Machine-learning estimates, not calculations

{"compound": "AlP(110) [F-43m] deposited on Ca3SiO(001) [Pnma]", "method": "estimated r2SCAN+rVV10", "separation work [J m-2]": 1.14}
{"compound": "Im-3m Mo(100) on P-6m2 LiPd(10-10)", "method": "estimated r2SCAN+rVV10", "separation work [J m-2]": 3.56}
{"compound": "ZrRh3(100) [Pm-3m] deposited on PbZrO3(100) [Pbam]", "method": "estimated r2SCAN+rVV10", "remark": "this method failed a lab check: work of separation", "separation work [J m-2]": 1.43}
{"compound": "AuZn(111) [Pm-3m] deposited on Cu3Au(110) [Pm-3m]", "method": "estimated r2SCAN+rVV10", "separation work [J m-2]": 2.84}
{"compound": "TaAs2(20-1) [C2/m] deposited on RuAl2(111) [Fddd]", "method": "estimated r2SCAN+rVV10", "remark": "this method failed a lab check: work of separation", "separation work [J m-2]": 2.03}
{"compound": "Fe(110)/IrO2(110) interface", "method": "estimated r2SCAN+rVV10", "remark": "this method has passed no lab check, and failed one on pairs that react", "ideal work of separation (W_sep) [J m-2]": 3.66}
{"compound": "InTaO4(010) [P2/c] deposited on AlN(10-10) [P63mc]", "method": "estimated r2SCAN+rVV10", "separation work [J m-2]": 2.86}
{"compound": "R-3m LiPb(01-12) on Fm-3m TiC(100)", "method": "estimated r2SCAN+rVV10", "separation work [J m-2]": 1.25}